Estimated by a model fitted to DFT

With ML-estimated HSE06, we obtain for a nearest-neighbor pair of a N atom at an interstitial site and substitutional Y on the Zn sublattice in wurtzite ZnO a binding energy of the complex formed via Y_Zn(+1) + N_i(-1) → Y_Zn–N_i(0) of 1.08 eV.
Calculations on a nearest-neighbor pair of substitutional Sc on the Al sublattice and Na on the Al site in wurtzite AlN with estimated HSE06 yield a binding energy (positive if they attract) (Fermi level at the conduction band's bottom) of 0.02 eV.
With estimated HSE06, we obtain for Y on Hf's site next to interstitial Mn in ferroelectric orthorhombic HfO2 a binding energy (positive if they attract) (Y_Hf(-1) + Mn_i(+2) → Y_Hf–Mn_i(+1)) of 0.55 eV.
Calculations on the first-neighbour pair formed by S substituting for O and the As_O substitutional defect in alpha-Al2O3 (R-3c) with surrogate HSE06 yield a reaction energy gain for As_O(0) + S_O(0) → As_O–S_O(0) of 0.67 eV.
Calculations on the C_i defect as a nearest neighbour of a single Cd atom replacing Zr in HfZrO4 (Pc) (an ordered alloy) with ML-HSE06 yield a neutral complex dissociation energy of 5.58 eV.
Calculations on substitutional Ag on the Si site paired with a single As atom replacing Si at nearest-neighbour distance in silicon with surrogate HSE06 yield a binding energy (Fermi level at the valence band's top) of 0.43 eV.
With ML-estimated HSE06, we obtain for Lu on the Ga sublattice adjacent to substitutional N on the O site in β-Ga2O3 a binding energy of the pair in charge state -1 of -0.35 eV.
With ML-HSE06, we obtain for O in place of one C atom beside Ga replacing a C atom in 3C-SiC a binding energy of the pair in charge state +1 of 1.4 eV.
With surrogate HSE06, we obtain for I on the O site paired with P in place of one Si atom in α-quartz SiO2 (P3221) a binding energy (Fermi level at the conduction band's bottom) of 1.66 eV.
Calculations on the V_O defect adjacent to Sn at a site normally held by Zr in baddeleyite (ZrO2) with ML-estimated HSE06 yield an equilibrium binding energy at mid-gap of 0.42 eV.
Calculations on a complex of a Zr atom occupying a Ga site and an extra, interstitial F atom in wurtzite GaN (P63mc) with ML-estimated HSE06 yield a binding energy associated with Zr_Ga(+1) + F_i(0) → Zr_Ga–F_i(+1) of 0.6 eV.
Calculations on the first-neighbour pair formed by the Ga-on-Y substitution and substitutional W on the Y site in bixbyite Y2O3 with surrogate HSE06 yield a binding energy for E_F pinned at the conduction band's bottom of 0.08 eV.
With ML-estimated HSE06, we obtain for fluorine on the nitrogen site paired with iron replacing a boron atom in BN (F-43m) a pair binding energy at total charge +2 of 0.99 eV.
Calculations on a single Sr atom replacing Ga adjacent to substitutional W on the Zn site in crystalline InGaZnO4, with Ga and Zn ordered in rows with ML-estimated HSE06 yield a binding energy (attraction positive) for Sr_Ga(-1) + W_Zn(+1) → Sr_Ga–W_Zn(0) of 0.38 eV.